Estimates, from a fitted model

Columns: ML-estimated bulk modulus K [GPa]; ML-estimated Vickers hardness [GPa]; ML-estimated modulus of rigidity [GPa]
BeSi2 = 97 9.6 72
Sb5.89Te1.11Mo3 (Im-3m) = 111 4.39 61
FeBi4O7 = 61 3.62 32
RbAgWSe3 = 21.0 1.50 11
Ni6ZnP4 = 164 6.5 60
NdFeAsO0.9F0.1 = 96 4.99 49
Rb2ZnSe2 = 22.4 0.77 10
MnZnBi2O6 = 119 5.7 51